Estimates for ideal, clean interfaces

compound; theory; work of separation [J/m²]
cubic Sc₃InN(110) covered by cubic TbHg(100); ML-predicted r2SCAN+rVV10; 2.45
tetragonal Nb₅Se₄(100) covered by trigonal SiTe₂(0001); ML-predicted r2SCAN+rVV10; 0.37
cubic LaB₆(111) covered by cubic HoTe(100); ML-predicted r2SCAN+rVV10; 1.12
monoclinic TaON(100) covered by orthorhombic AlGaN₂(100) [wurtzite (11-20)]; ML-predicted r2SCAN+rVV10; 3.5